Calculated results with some random noise added

C at an Al site paired with a missing O atom in α-Al2O3 was studied in approximate HSE06 (remark: C_Al–v_O(+3) may not be converged; C_Al–v_O can rearrange into a lower defect), where its stabilization energy of the pair in C_Al(+1) + v_O(+2) → C_Al–v_O(+3) equals 0.53 eV. Within approximate HSE06, a complex of hafnium replacing a zirconium atom and an oxygen vacancy in baddeleyite (ZrO2) is found to have a binding energy for all-neutral constituents of -0.14 eV. N on P's site next to a vacancy of P in ZB InP was studied in approximate HSE06, where its charge-conserving binding energy for N_P(0) + v_P(+1) → N_P–v_P(+1) equals 0.5 eV. Within approximate HSE06, La on Hf's site next to Mg on Hf's site in HfZrO4 in Pc (an ordered alloy) is found to have an energy of the -1/-3 transition above the valence band top of 1.39 eV. Within approximate HSE06, the Na_Zn–V_Zn complex [-3] in zinc-blende ZnSe (remark: The guest and the vacancy have formal charges of one sign, so they may repel, and be kept together only by the definition; In r2SCAN a form with the empty site further from the guest, or the host further rearranged, lies up to 0.2 eV below the lowest compact form; The r2SCAN search in 128 sites also met a path whose top is at only about 1.0 eV) is found to have a diffusion barrier (in all three dimensions) of 1 eV. Within approximate HSE06, F at a site normally held by O as a nearest neighbour of the F-on-O substitution in rutile GeO2 is found to have an equilibrium binding energy at mid-gap of 0.12 eV. F on the O sublattice immediately neighbouring an empty Si lattice site in ZrSiO4 in I41/amd was studied in approximate HSE06 (remark: F_O–v_Si can rearrange into a lower defect; v_Si(0) can rearrange into a lower defect; the host may rearrange around v_Si(0); v_Si can rearrange into a lower defect), where its binding energy (positive if they attract) (between neutral defects) equals 5.96 eV. Within approximate HSE06, N in place of one C atom paired with a vacant Si site in 4H-SiC in P63mc (remark: N_C–v_Si can rearrange into a lower defect; v_Si can rearrange into a lower defect) is found to have a complex binding energy for total charge -1 of 2.5 eV. Within approximate HSE06, a niobium atom occupying a hafnium site paired with strontium on the hafnium site in monoclinic HfO2 is found to have a transition level above valence band (-1/-2) of 4.21 eV. Zr substituting for Al next to a missing Al atom in wurtzite AlN was studied in approximate HSE06 (remark: v_Al can rearrange into a lower defect), where its energy lowering upon pairing, Zr_Al(+1) + v_Al(-3) → Zr_Al–v_Al(-2) equals 2.45 eV. Al on Ga's site next to Al on Ga's site in monoclinic Ga2O3 was studied in approximate HSE06, where its binding energy (positive if they attract) (between neutral defects) equals 0 eV. A complex of Cl replacing an O atom and a V_O vacancy in wurtzite ZnO was studied in approximate HSE06, where its binding energy associated with Cl_O(+1) + v_O(0) → Cl_O–v_O(+1) equals -0.37 eV. Co on interstitial sites, q = +1 in GaP (zinc-blende, unpaired electrons: 2) was studied in approximate r2SCAN, where its migration barrier (in all three dimensions) equals 0.59 eV. Within approximate HSE06, the first-neighbour pair formed by a single F interstitial and the N-on-O substitution in InGaZnO4 in P2/m (an ordered alloy) (remark: N_O–F_i(0) can rearrange into a lower defect; the host may rearrange around N_O–F_i(0); N_O–F_i can rearrange into a lower defect; F_i can rearrange into a lower defect) is found to have a binding energy (positive if they attract) (N_O(0) + F_i(0) → N_O–F_i(0)) of 1.2 eV. Ta on interstitial sites with charge +2 in Y3Al5O12 (garnet, unpaired electrons: 1) was studied in approximate r2SCAN (remark: By the program's test, r2SCAN's top is a crossing of two electronic states, and not a smooth saddle), where its diffusion barrier (in all three dimensions) equals 1.99 eV. Within approximate HSE06, N occupying one O site and C at a site normally held by N on neighbouring sites in sinoite (Si2N2O) is found to have a binding energy (positive if they attract) (between neutral defects) of -0.21 eV. F substituting for O paired with an O vacancy in bixbyite Sc2O3 was studied in approximate HSE06, where its binding energy (positive if they attract) (F_O(+1) + v_O(+2) → F_O–v_O(+3)) equals -0.61 eV. Within approximate r2SCAN, O_N + V_N complex with charge +2 in cubic BN (remark: The guest and the vacancy have formal charges of one sign, so they may repel, and be kept together only by the definition) is found to have a hopping barrier for long-range diffusion (in all three dimensions) of 6.8 eV. The V_N defect and Li at a site normally held by Ga on neighbouring sites in wurtzite GaN was studied in approximate HSE06, where its charge-conserving binding energy for Li_Ga(-2) + v_N(+1) → Li_Ga–v_N(-1) equals 2.13 eV. A single Ti vacancy paired with F occupying one O site at nearest-neighbour distance in anatase TiO2 in I41/amd was studied in approximate HSE06, where its fixed-charge binding energy (q = -3) equals 0.19 eV. Within approximate HSE06, the Si interstitial adjacent to In occupying one Si site in c-Si is found to have a transition level above valence band (+1/0) of 1.48 eV. Within approximate r2SCAN, C_O bound to a nearest-neighbour O vacancy carrying total charge 0 in SiO2 (α-quartz, unpaired electrons: 2) (remark: The r2SCAN search in the smaller supercell gave a path whose top lies 0.2 eV above this path's highest saddle in that same cell) is found to have an activation energy for migration (in all three dimensions) of 4.58 eV. Within approximate r2SCAN, the Cu_Ta–V_Ta complex in Ta in Im-3m (bcc) is found to have an activation energy for migration (in all three dimensions) of 1.16 eV. Sc in place of one Mg atom beside a F atom occupying an O site in MgO in Fm-3m was studied in approximate HSE06, where its association energy for F_O(+1) + Sc_Mg(0) → F_O–Sc_Mg(+1) equals 0.01 eV.